# Learned estimates of DFT results for possibly hypothetical materials (not calculations)

Calculations on InAlAs₂(001) contacted by ScPt with ML-r2SCAN with HSE06 band edges (remark: this method failed a lab check) yield an electron barrier of 0.36 eV. Calculations on ZrIr3 on diamond(001) with ML-r2SCAN with HSE06 band edges (remark: this method failed a lab check) yield an electron barrier of 4.30 eV. With ML-r2SCAN with HSE06 band edges, we obtain for H-terminated diamond(111) contacted by TiIr₃ (remark: this method failed a lab check) an electron barrier of 4.67 eV. With ML-r2SCAN with HSE06 band edges, we obtain for 6H-SiC(0001̄) contacted by CoSi (remark: this method failed a lab check) an electron barrier of 1.07 eV.